# Learned estimates of DFT results for known or invented materials (not simulated directly)

Within ML-DFT (r2SCAN), Zn$_8$CuCa$_3$ (space group R3m, no. 160) is found to have a bulk modulus K of 62 GPa. Within ML-DFT (r2SCAN), an ordered In$_{0.2}$Ga$_{0.8}$As(100) slab (space group Imm2, no. 44) is found to have an ionisation energy of 5.2 eV.